Surrogate-model predictions for known or invented materials (not calculations):

Compound	Space group	Functional	Bulk modulus B [GPa]
Sr2IrGa6	P-3m1	ML-DFT-r2SCAN	66
V4RuAu2	I4/mmm	ML-DFT-r2SCAN	176
monoclinic La2(CN2)3	C2/m, No. 12	ML-r2SCAN+rVV10	89
orthorhombic TmInB4	Pbam, No. 55	ML-DFT-r2SCAN	162
tetragonal TlBa6Lu2Ta3O18	I4/m, No. 87	ML-DFT-r2SCAN	145
Th2IrC2	I4/mmm	ML-r2SCAN+rVV10	157
tetragonal K3Ga2AlTe6	I4/mcm, No. 140	ML-r2SCAN+rVV10	23
cubic Ra2CaPtO6	Fm-3m, No. 225	ML-DFT-PBEsol	119
orthorhombic ScCd2O2(AsO4)	Cmc21, No. 36	ML-DFT-r2SCAN	105
VAs2	P63/mmc	ML-r2SCAN+rVV10	123
monoclinic Bi4V2O11	Cm, No. 8	ML-DFT-r2SCAN	48
monoclinic Al3Te4	C2/m, No. 12	ML-r2SCAN+rVV10	28